Estimates, from a fitted model

For each compound: ML-estimated linear coefficient of thermal expansion [10⁻⁶/K]; ML-estimated thermal conductivity λ [W/(m K)]; ML-estimated energy of formation [eV per atom]; ML-estimated bulk modulus K [GPa]
Ba8Co2.3Ge43.7: 15, 6.8, -0.27, 60
Eu2Ge2O7 (P41): 6.5, 4.17, -2.73, 119
Nb7Cu6: 10, 24.2, -0.02, 176
SrGeF6 (R-3m): 18, 2.71, -3.34, 58
Ca6TbFe3H21: 15, 2.95, -0.57, 58
FeMg2HC3 (P4/mbm): 12, 5.3, -0.02, 101
Dy(BSe2)3: 13, 1.89, -0.68, 36.5
Al2Ge2PbO8 (C2/c): 3.2, 2.19, -2.42, 73